Machine-learning estimates, not calculations

Compound & Theory & Remark & Interfacial work of separation [J m-2] \\
\hline
Pb$_2$OClF(001) [Cmme]/GeO$_2$(101) [P4$_2$/mnm] interface & ML-r²SCAN+rVV10 & - & 1 \\
P42/mnm Ti2N(110) on P4132 Mo3Al2C(100) & ML-r²SCAN+rVV10 & - & 4.8 \\
TiIr$_3$(111) [Pm$\bar{3}$m]/LaRhO$_3$(110) [Pnma] interface & ML-r²SCAN+rVV10 & this method failed a lab check: work of separation & 2.9 \\
Ho(0001) [P6$_3$/mmc]/YSi(001) [Cmcm] interface & ML-r²SCAN+rVV10 & - & 2.3 \\
ScS(100) [Fm$\bar{3}$m]/Ti$_2$GaN(0001) [P6$_3$/mmc] interface & ML-r²SCAN+rVV10 & - & 2.5 \\
Fd-3m LaRu2(110) on P6/mmm LaCu2(0001) & ML-r²SCAN+rVV10 & - & 3.4 \\
HfRu(110) [Pm$\bar{3}$m]/Y$_2$BiO$_2$(001) [I4/mmm] interface & ML-r²SCAN+rVV10 & - & 2.5 \\
Ti$_2$AlN(0001) [P6$_3$/mmc]/RbAlF$_4$(100) [P4/mbm] interface & ML-r²SCAN+rVV10 & this method failed a lab check: work of separation & 0.7 \\
MgO(100) [Fm$\bar{3}$m]/AlInAs$_2$(001) [P$\bar{4}$m2] [zincblende (100)] interface & ML-r²SCAN+rVV10 & - & 0.6 \\
P4/mmm NbIr(110) on Cmcm NbB(111) & ML-r²SCAN+rVV10 & - & 5.5 \\
GeO$_2$(10$\bar{1}$1) [P3$_1$21]/Cs$_2$ZrCl$_6$(100) [Fm$\bar{3}$m] interface & ML-r²SCAN+rVV10 & - & 0.3 \\
B-terminated VB$_2$(0001) (aluminium diboride type) covered by Os(0001) & ML-r²SCAN+rVV10 & this method has passed no lab check, and failed one on pairs that react & 4.6 \\
TaB$_2$(0001) [P6/mmm]/TaN(100) [Fm$\bar{3}$m] interface & ML-r²SCAN+rVV10 & - & 4 \\
Co$_2$MnSi(111) [Fm$\bar{3}$m]/SrPd$_5$(10$\bar{1}$0) [P6/mmm] interface & ML-r²SCAN+rVV10 & - & 3.9 \\
LaCu$_2$(10$\bar{1}$0) [P6/mmm]/BaCu$_2$Se$_2$(001) [Pnma] interface & ML-r²SCAN+rVV10 & this method failed a lab check: work of separation & 2.6 \\
Ta$_2$N(0001) [P$\bar{3}$1m]/Te$_2$O$_5$(100) [P2$_1$] interface & ML-r²SCAN+rVV10 & this method failed a lab check: work of separation & 5.1 \\
Cmcm ZrSi(111) on R3c LiTaO3(11-20) & ML-r²SCAN+rVV10 & this method failed a lab check: work of separation & 1.4 \\
I4/mcm Fe2B(101) on Fm-3m Tl2PtCl6(110) & ML-r²SCAN+rVV10 & this method failed a lab check: work of separation & 1.1 \\
NiSi(011) [Pnma]/TmMg(110) [Pm$\bar{3}$m] interface & ML-r²SCAN+rVV10 & - & 3.5 \\
CaMoO$_4$(001) (scheelite type) covered by Y(0001) & ML-r²SCAN+rVV10 & this method failed a lab check: a work of adhesion's change between two substrates & 2.6 \\
P-6m2 WC(10-10) on Fm-3m ZrO2(110) & ML-r²SCAN+rVV10 & this method failed a lab check: work of separation & 1.5 \\
Cmcm ZrSi(001) on P-3m1 Ta2C(01-11) & ML-r²SCAN+rVV10 & - & 3.2 \\
LaCd(110) [Pm$\bar{3}$m]/Ru(10$\bar{1}$1) [P6$_3$/mmc] interface & ML-r²SCAN+rVV10 & - & 3.5 \\
NiB(010) [Cmcm]/PtS$_2$(0001) [P$\bar{3}$m1] interface & ML-r²SCAN+rVV10 & this method failed a lab check: work of separation & 1.3 \\
YF$_3$(001) (β-YF3 type) covered by CoAl(110) & ML-r²SCAN+rVV10 & this method failed a lab check: a work of adhesion's change between two substrates & 0.7 \\
RbYS$_2$(0001) [R$\bar{3}$m]/Na$_2$O(111) [Fm$\bar{3}$m] interface & ML-r²SCAN+rVV10 & - & 0.3 \\
ZrSiS(001) [P4/nmm]/LaMg(100) [Pm$\bar{3}$m] interface & ML-r²SCAN+rVV10 & - & 1.7 \\
Ti(0001) [P6$_3$/mmc]/RbTbSe$_2$(10$\bar{1}$4) [R$\bar{3}$m] interface & ML-r²SCAN+rVV10 & this method failed a lab check: work of separation & 1.5 \\
NbPd$_3$(101) [I4/mmm]/CoPt(100) [P4/mmm] interface & ML-r²SCAN+rVV10 & - & 5.3 \\
N-terminated TaN(0001) (tungsten carbide structure) covered by Cd(0001) & ML-r²SCAN+rVV10 & this method has passed no lab check, and failed one on pairs that react & 1.5 \\
Im-3m Li(100) on F-43m BN(110) & ML-r²SCAN+rVV10 & this method failed a lab check: work of separation & 1.3 \\
P63/mmc Ti2GaN(0001) on F-43m InP(110) & ML-r²SCAN+rVV10 & this method failed a lab check: work of separation & 3 \\